triclinic C12H8FN3 [P-1]; ML-HSE06; predicted VBM–CBM gap 3.31 eV
triclinic C16H22CdN4O8 [P-1]; ML-r²SCAN+rVV10; hole effective mass m_h* 10.3 m0